| Crystal | Symmetry | Case | Method | Result |
|---|---|---|---|---|
| cadmium aluminum selenide (CdAl2Se4) | I-4 | at a temperature of 300 K | ML-DFT (r2SCAN) | isotopically pure κph 5.0 W/(m K) |
| Zn2PN3(100)/CaO2(001) interface | - | - | ML-r2SCAN+rVV10 with HSE06 band edges | valence band discontinuity ΔEv (positive if higher in Zn2PN3) 1.32 eV |
| V32Al4Ti3Ta9 | R3m | - | ML-DFT (r2SCAN) | predicted energy gap 0.00 eV |
| Sr6N2Te3 | I4/mmm | - | ML-hybrid DFT (HSE06) | predicted energy gap 1.66 eV |